Source of all values: a machine-learned model estimating the named method's output, not calculations or measurements. Some random noise has been added.

The estimated HSE06 functional places the defect-defect binding energy for Sb on a host lattice site and Ca on the Si sublattice side by side in silicon (remark: all defects neutral) at 1.89 eV.
The pair dissociation energy (energy needed to split the neutral pair into isolated neutral defects) obtained with estimated HSE06 for SiGe, ordered as zinc blende (the real alloy is random) with an extra Au atom between lattice sites sitting right next to a single S atom replacing Si is about 1.77 eV.
According to estimated HSE06, the stepwise interstitial binding energy for an interstitial Pd atom trapped by a vacancy whose nearest neighbours include four Ge in Si (Fd-3m) (remark: all defects neutral) equals 3.48 eV.
For the Ag_i defect trapped by the B2V cluster in germanium (remark: all defects neutral), estimated HSE06 gives the interstitial-to-cluster binding energy as 3.7 eV.
The estimated HSE06 data give the pairwise binding energy for a substitutional vanadium atom with Cl occupying one Ge site as its nearest neighbour in germanium (remark: all defects neutral) as 1.9 eV.
In this work, the pair binding energy (energy of the isolated neutral defects minus that of the neutral pair) for one Cu atom in place of a host Si atom immediately neighbouring the Na_i defect in Si (Fd-3m) at the estimated HSE06 level is 1.4 eV.
At the estimated HSE06 level, the pair dissociation energy (energy needed to split the neutral pair into isolated neutral defects) for Ge (Fd-3m) with the Cd_Ge substitutional defect sitting right next to P at a site normally held by Ge is about 1.8 eV.
At the estimated HSE06 level, the defect-pair binding energy (all species neutral, positive for attraction) for a single Al atom replacing Ge directly beside Na occupying one Si site in SiGe, ordered as zinc blende (the real alloy is random) is 1.0 eV.
If you need the incremental interstitial binding energy for a complex of one vacancy and two Bi on adjoining lattice sites in silicon with a single N interstitial attached (remark: all defects neutral), estimated HSE06 gives 2.69 eV.
Estimated HSE06 predicts the total vacancy-dopant binding energy for the Te2Ga2V complex in Si (remark: all defects neutral) to be about 8.6 eV.
Q: What is the estimated HSE06 defect binding energy (pair and separate parts all uncharged, positive means bound) for one Li atom in an interstitial position and substitutional Li on the Si site on neighbouring sites in SiGe, ordered as zinc blende (the real alloy is random)? A: about 1.6 eV.
